Machine-learning estimates, not calculations

We ran ML-estimated HSE06 on Sr on Al's site next to a vacancy of Al in wurtzite AlN (space group P63mc) (remark: shallow levels aren't counted) and found that its transition level above valence band (0/-1) is 2.04 eV.
When Al on La's site next to S on O's site in hexagonal La2O3 (space group P-3m1) is calculated with ML-HSE06 (remark: shallow levels aren't counted), the transition level above valence band (+8/+6) is 0.47 eV.